CH8N3O3P [P21], (001) surface; ML-r²SCAN; ionization energy: 6.51 eV
(130)-oriented orthorhombic CsPbBr3 surface [Cmcm]; ML-r2SCAN+rVV10; ionization energy: 5.86 eV
CuB3As2S2 [P-4m2], (001) surface; ML-r²SCAN; ionization energy: 4.80 eV
(10-11)-oriented trigonal MgAl2C2 surface [P-3m1]; ML-r2SCAN+rVV10; ionization energy: 3.87 eV